Surrogate-model predictions

Calculations on migration of the aluminum interstitial in monoclinic HfO2 (space group P2_1/c) (q = +1) with ML-predicted r2SCAN yield a migration barrier of 2.61 eV.

Calculations on migration of the rhenium interstitial in zinc-blende InP (space group F-43m) (q = +3) with ML-predicted HSE06 yield a migration barrier of 1.62 eV.

Calculations on Zr migration by the interstitial mechanism in LiTaO3 (space group R3c) (rhombohedral, charge +2) with ML-HSE06 yield a migration barrier of 2.07 eV.

Calculations on migration of the tungsten interstitial in corundum Al2O3 (space group R-3c) (q = 0) with estimated HSE06 yield a migration barrier of 2.62 eV.

Calculations on migration of the germanium interstitial in zinc-blende GaP (space group F-43m) (q = +4) with ML-HSE06 yield a migration barrier of 1.95 eV.

With ML-r2SCAN, we obtain for Ga migration by the interstitial mechanism in SnO2 (space group P42/mnm) (rutile, charge +1) a migration barrier of 0.5 eV.

Calculations on migration of the germanium interstitial in zinc-blende BN (space group F-43m) (q = +2) with ML-estimated r2SCAN yield a migration barrier of 2.64 eV.

Calculations on migration of the tungsten interstitial in tetragonal O2Zr (space group P4_2/nmc) (q = +3) with surrogate r2SCAN yield a migration barrier of 2.23 eV.

With surrogate r2SCAN, we obtain for migration of the nitrogen interstitial in β-Ga2O3 (space group C2/m) (q = -1) a migration barrier of 1.35 eV.

Calculations on vacancy-mediated nickel diffusion on the carbon sublattice in 3C-CSi (space group F-43m) (q = 0) with ML-predicted HSE06 yield a migration barrier of 5.02 eV.

Calculations on vacancy-mediated gallium diffusion on the germanium sublattice in diamond-cubic Ge (space group Fd-3m) (q = +1) with ML-predicted r2SCAN yield a migration barrier of 1.07 eV.

Calculations on H migration by the vacancy mechanism in NiSi (space group Pnma) (orthorhombic, on Ni's site, paired with a vacancy of Ni) with surrogate r2SCAN yield a migration barrier of 1.58 eV.

Calculations on migration of the ruthenium interstitial in anatase O2Ti (space group I4_1/amd) (q = +3) with estimated r2SCAN yield a migration barrier of 1.38 eV.

With estimated r2SCAN, we obtain for migration of the manganese interstitial in wurtzite AlN (space group P6_3mc) (q = 0) a migration barrier of 1.22 eV.

With ML-r2SCAN, we obtain for migration of the copper interstitial in zinc-blende CdTe (space group F-43m) (q = +2) a migration barrier of 0.35 eV.

With estimated HSE06, we obtain for Mn migration by the interstitial mechanism in GaSb (space group F-43m) (zinc-blende, charge 0) a migration barrier of 0.34 eV.

Calculations on vacancy-mediated iron diffusion on the silicon sublattice in diamond-cubic Si (space group Fd-3m) (q = +2) with surrogate r2SCAN yield a migration barrier of 1.42 eV.

Calculations on migration of the beryllium interstitial in zircon-type O4SiZr (space group I4_1/amd) (q = +2) with ML-estimated r2SCAN yield a migration barrier of 0.36 eV.